Approximate values: calculated results with some random noise added.

[approximate DFT (r2SCAN)] The solute partitioning energy from silicon into Si$_{0.5}$Ge$_{0.5}$ for an interstitial bromine impurity at the film-substrate interface of Si$_{0.5}$Ge$_{0.5}$ on Si(110) (1.19×10¹⁴ cm⁻²) (remark: another sort of site lies lower; the alloy is an ordered stand-in) is -0.2 eV.
Our approximate HSE06 + SOC estimate of the electron barrier from Si$_{0.875}$Sn$_{0.125}$ into Si for SiSn (Sn fraction 0.125)/Si, (110) orientation, at the in-plane lattice constant of Si is about 0.23 eV.
With the approximate r2SCAN+rVV10 functional, the separation work for P63/mmc InGaO3(0001) on P63/mmc BN(0001) works out to 1.0 J m⁻².
The upper limit on E$_{mig}$ for (0 0 1) in-plane diffusion for diffusion of interstitial H in θ-Al$_2$O$_3$ (1- charge state), according to approximate DFT (r2SCAN), is 1.8 eV.
If you need the upper limit on E$_{mig}$ for (1 0 0) in-plane diffusion for Pd migration by the interstitial mechanism in Ga2O3 (C2/m, β-phase, charge +2), approximate DFT (r2SCAN) gives about 1.91 eV.
Q: What is the approximate DFT (r2SCAN) migration barrier ΔE$_m$ in all three dimensions (upper limit) for diffusion of interstitial Mn in ordered crystalline InGaZnO$_4$ (3+ charge state, unpaired electrons: 4) (remark: In r2SCAN a form with the displaced host atom further from the guest, or the host further rearranged, lies up to 0.1 eV below the lowest compact form)? A: about 2.46 eV.
For a system consisting of Se in place of Ge or Si at the interface of Ge on Si0.25Ge0.75(001) (1.59×10¹⁴ per cm²) (remark: the alloy is an ordered stand-in), the approximate hybrid DFT (HSE06) E$_{seg}$ (from bulk Ge) is -0.13 eV.
With exchange and correlation described by approximate DFT (r2SCAN), the work of separation with slabs frozen at the interface geometry for a-ZrO$_2$ with a BiNi overlayer (remark: a learned potential made the glass) is about 0.18 J m⁻².
Using approximate DFT (r2SCAN), we find that the migration barrier along [0 0 1] for diffusion of interstitial He in polar orthorhombic HfO$_2$ (neutral charge state) is 1.33 eV.
For diffusion of Si-site Ge via Si vacancies in fluorite-type CoSi$_2$, the approximate DFT (r2SCAN) ΔE$_m$ for 3D migration is about 1.5 eV.
The approximate DFT (r2SCAN) value of the segregation energy E$_{seg}$ from the In$_{0.5}$Ga$_{0.5}$P interior for B in place of Al, Ga or In at the interface of In0.5Al0.5P on In0.5Ga0.5P(001) (1.55×10¹⁴ per cm²) is about 0.00 eV.
Within approximate DFT (r2SCAN), the E$_{seg}$ (from bulk Si) for substitutional S on Ge or Si sites at the Si$_{0.5}$Ge$_{0.5}$/Si(111) interface (1.95×10¹⁴ cm⁻²) (remark: the alloy is an ordered stand-in) comes to -0.1 eV.
Note on Hf on Al's site next to a vacancy of O in theta-Al2O3 (C2/m) (remark: Hf_Al–v_O(+3) has rearranged away from the named sites): metastable (+2/+3) thermodynamic transition level below the conduction band edge with approximate hybrid DFT (HSE06) is about 3.0 eV.
Method: approximate r2SCAN (VASP, relaxed); property: dopant segregation energy referenced to the bulk; structure: In substituting for Ge in plane 4 (site 3, 3 Ge and 1 Si neighbors) at the a-Ti$_{0.50}$(Si,Ge)0.50/Si$_{0.5}$Ge$_{0.5}$ interface, sample 3; value: about -0.35 eV.
